Neural-network predictions for known or invented materials (not first-principles results).

Calculations on a stack with a mixed oxide of indium (50%) and calcium (50%) between amorphous SiO2 and amorphous HfO2 with ML-DFT (r2SCAN) (remark: a learned potential made the glass; this method failed a lab check; the HfO2 is largely crystalline) yield a threshold shift of -0.581 V.
With ML-DFT (r2SCAN), we obtain for Mg2NBr(11-26) (R-3m, no. 166) (from the bulk band edges) an ionization potential of 5.07 eV.
With ML-r²SCAN+rVV10, we obtain for an YGa2(10-11)/CrB(010) junction (remark: this method failed a lab check) a work of separation of 3.46 J/m².
Calculations on the protactinium telluride PaTe3 (Cmcm, no. 63) with ML-r²SCAN+rVV10 yield a plasma frequency of 4.02 eV.
Calculations on neodymium incorporated on the strontium sublattice in Sr2MgGe2O7 (P-421m, no. 113) (at the chemical potential limit most favorable to the defect) with ML-r²SCAN with HSE06 band edges (remark: further charges may be stable) yield a formation energy with Fermi level in mid gap of -0.63 eV.
With ML-hybrid DFT (HSE06), we obtain for amorphous As32Sb9Te59 (remark: a learned potential made the glass) a predicted gap without tail states of 1.27 eV.
With ML-DFT (r2SCAN), we obtain for Ti8C3N4 (P4332, no. 212) a resistivity at 300 K of 37.9 μΩ cm.
With ML-DFT (r2SCAN), we obtain for Be8SiGe3C8(211) (Ibam, no. 72) an ionization potential of 4.32 eV.
With ML-r²SCAN with HSE06 band edges, we obtain for FeB4 on Si(111), with segregated Cl (remark: this method failed a lab check) an electron barrier of 0.41 eV.
Calculations on the nickel platinum oxide NiPtO4 (P4122, no. 91) with ML-r²SCAN+U yield a shear modulus of 66 GPa.
With ML-hybrid DFT (HSE06), we obtain for AlZn7Cd8AsSe8S7(112) (P21/c, no. 14) (from the bulk band edges) an ionization potential of 6.13 eV.
Calculations on the silver lead antimonide Ag2PbSb (Pm, no. 6) with ML-DFT (r2SCAN) yield a formation energy of 0.07 eV per atom.
With ML-DFT (r2SCAN), we obtain for the cadmium palladium oxide Cd2PdO4 (Cmmm, no. 65) an electronic permittivity of 6.08.
With ML-r²SCAN+rVV10, we obtain for SiO2-BaO-Al2O3-P2O5 glass (17.4 mol% BaO, 4.9 mol% Al2O3 and 3.8 mol% P2O5, balance SiO2) (remark: a learned potential made the glass) a density of 2.92 g/cm³.
Calculations on Ce2Sc4Si3I8 (P-1) with ML-hybrid DFT (HSE06) yield a predicted band gap of 0.39 eV.
Calculations on a (10-14) slab of manganese vanadium sulfide Mn2VS3 (R-3m, no. 166) with ML-DFT (r2SCAN) yield a surface energy of 0.63 J/m².
Calculations on the sodium strontium manganese hydride NaSrMnH6 (F-43m, no. 216) with ML-hybrid DFT (HSE06) yield an electronic permittivity of 3.37.
Calculations on a zirconium interstitial in gold gallium zirconium oxide AuGaZrO4 (P2/c, no. 13) (at the chemical potential limit most favorable to the defect) with ML-r²SCAN with HSE06 band edges (remark: further charges may be stable) yield a formation energy with Fermi level in mid gap of 7.06 eV.
Calculations on SrTiSi2O7 (C2, no. 5) with ML-hybrid DFT (HSE06) yield a predicted band gap of 4.78 eV.
Calculations on tin incorporated on the bismuth sublattice in radium bismuth oxide Ra2Bi2O5 (P21/c, no. 14) with ML-r²SCAN with HSE06 band edges (remark: further charges may be stable) yield a transition level above valence band (+1/0) of 1.58 eV.
With ML-hybrid DFT (HSE06), we obtain for Cd(YF4)2 (C2/m, no. 12) an electronic permittivity of 2.36.
Calculations on Ge16Sb36Si8Te40 glass with ML-r²SCAN with HSE06's shift (remark: a learned potential made the glass; this method failed a lab check) yield a predicted Tauc gap of 0.51 eV.
With ML-r²SCAN with HSE06 band edges, we obtain for SrVO3/BP(001) (remark: this method failed a lab check) an electron barrier of 1.08 eV.
With ML-r²SCAN0, we obtain for the yttrium zirconium fluoride YZrF7 (P21, no. 4) an electronic permittivity of 2.07.